Surrogate-model predictions

Zn₂V₂O₇(110) (C2/m)/LaSeF(10-12) (P6₃/mmc) stack / surrogate r2SCAN+rVV10 / work of interfacial separation: 1.13 J/m2
Ni₃P(110) (I-4)/SrBi₂O₄(100) (C2/m) stack / surrogate r2SCAN+rVV10 (remark: this method failed a lab check: work of separation) / work of interfacial separation: 0.63 J/m2